Machine-learning estimates, not calculations

cubic InP(110)/tetragonal Nd$_{2}$O$_{2}$Te(103); estimated r²SCAN+rVV10; work of separation W$_{sep}$ 0.67 J m⁻²
Chevrel-phase Mo$_{3}$Te$_{4}$(10$\bar{1}$1)/cubic HfN(100); estimated r²SCAN+rVV10; work of separation W$_{sep}$ 1.59 J m⁻²
Pa-3 CuS2(100) on Im-3m W(110); estimated r²SCAN+rVV10; work of separation W$_{sep}$ 3.36 J m⁻²
delafossite PtCoO$_{2}$(0001)/trigonal CaMg$_{2}$Sb$_{2}$(0001); estimated r²SCAN+rVV10 (remark: this method failed a lab check: work of separation); work of separation W$_{sep}$ 2.92 J m⁻²
I-42d CdSnAs2(100) on I4/mcm TlSe(211); estimated r²SCAN+rVV10; work of separation W$_{sep}$ 0.56 J m⁻²
I41/amd Sn(101) on C2/m ZnV2O6(10-1); estimated r²SCAN+rVV10 (remark: this method failed a lab check: work of separation); work of separation W$_{sep}$ 0.61 J m⁻²
orthorhombic Pd$_{2}$B(101)/SiC(110) [F$\bar{4}$3m]; estimated r²SCAN+rVV10 (remark: this method failed a lab check: work of separation); work of separation W$_{sep}$ 2.54 J m⁻²
F-43m BeSe(110) on Ima2 Ca2Ga2O5(010); estimated r²SCAN+rVV10; work of separation W$_{sep}$ 1.79 J m⁻²
P4/mmm CoPt(001) on P-4m2 InGaAs2(001) [zincblende (100)]; estimated r²SCAN+rVV10 (remark: this method failed a lab check: work of separation); work of separation W$_{sep}$ 3 J m⁻²
tetragonal Mo$_{2}$B(101)/trigonal TiSe$_{2}$(0001); estimated r²SCAN+rVV10; work of separation W$_{sep}$ 1.84 J m⁻²
Pnnm PtGe2(110) on Fddd SrN6(001); estimated r²SCAN+rVV10 (remark: this method failed a lab check: work of separation); work of separation W$_{sep}$ 0.37 J m⁻²
Pnma IrSi(011) on Pnma NiGe(001); estimated r²SCAN+rVV10; work of separation W$_{sep}$ 3.55 J m⁻²
defect chalcopyrite ZnIn$_{2}$Se$_{4}$(100)/cubic AgBr(100); estimated r²SCAN+rVV10; work of separation W$_{sep}$ 0.35 J m⁻²
zircon-type GdVO$_{4}$(100)/tetragonal ZrO$_{2}$(101); estimated r²SCAN+rVV10; work of separation W$_{sep}$ 1.42 J m⁻²
I4/mmm Hf3Te2(001) on Cmcm CaAg(001); estimated r²SCAN+rVV10; work of separation W$_{sep}$ 0.96 J m⁻²
perovskite KMgH$_{3}$(100)/half-Heusler VFeSb(110); estimated r²SCAN+rVV10; work of separation W$_{sep}$ 0.85 J m⁻²
cubic CoSi(100)/cubic AcH$_{2}$(111); estimated r²SCAN+rVV10; work of separation W$_{sep}$ 2 J m⁻²
tetragonal Mo$_{3}$B$_{2}$(100)/cubic RhSi(110); estimated r²SCAN+rVV10; work of separation W$_{sep}$ 4.32 J m⁻²
P21/m TaS3(10-1) on Immm Nb3B4(101); estimated r²SCAN+rVV10; work of separation W$_{sep}$ 1.99 J m⁻²
fcc Au(100)/cubic PbSe(100); estimated r²SCAN+rVV10 (remark: this method failed a lab check: work of separation); work of separation W$_{sep}$ 1.13 J m⁻²
Pm-3m YbPd(110) on P63/mmc Zr(10-10); estimated r²SCAN+rVV10; work of separation W$_{sep}$ 2.73 J m⁻²
Cmcm YGe3(010) on I41/amd YSi2(001); estimated r²SCAN+rVV10; work of separation W$_{sep}$ 2.48 J m⁻²
bcc Ta(110)/orthorhombic ZrTe$_{5}$(021); estimated r²SCAN+rVV10; work of separation W$_{sep}$ 2.26 J m⁻²
Pm-3m HfIr3(100) on P63/mmc BaAgP(10-10); estimated r²SCAN+rVV10 (remark: this method failed a lab check: work of separation); work of separation W$_{sep}$ 3.09 J m⁻²
cubic YbHg(110)/α-MoGe$_{2}$(001); estimated r²SCAN+rVV10; work of separation W$_{sep}$ 2.39 J m⁻²
Pm-3m ScAl3(110) on P-4m2 HgCdTe2(100) [zincblende (110)]; estimated r²SCAN+rVV10 (remark: this method failed a lab check: work of separation); work of separation W$_{sep}$ 1.37 J m⁻²
hexagonal TiB$_{2}$(10$\bar{1}$1)/trigonal Ni$_{2}$In$_{3}$(0001); estimated r²SCAN+rVV10; work of separation W$_{sep}$ 1.94 J m⁻²
tetragonal MoSi$_{2}$(001)/β′-TaRu(111); estimated r²SCAN+rVV10; work of separation W$_{sep}$ 4.7 J m⁻²
tetragonal Ta$_{2}$Si(112)/TaN(11$\bar{2}$0) [P$\bar{6}$m2]; estimated r²SCAN+rVV10; work of separation W$_{sep}$ 5.12 J m⁻²
Pnma Ni2Si(101) on Pnma PtGe(001); estimated r²SCAN+rVV10; work of separation W$_{sep}$ 2.84 J m⁻²
corundum-type Al$_{2}$O$_{3}$(01$\bar{1}$2)/Ag(111) interface; estimated r²SCAN+rVV10 (remark: this method failed a lab check: a work of adhesion's change between two substrates); work of separation W$_{sep}$ 0.82 J m⁻²
hexagonal Mg(0001)/orthorhombic ZnSiN$_{2}$(010); estimated r²SCAN+rVV10 (remark: this method failed a lab check: work of separation); work of separation W$_{sep}$ 1.48 J m⁻²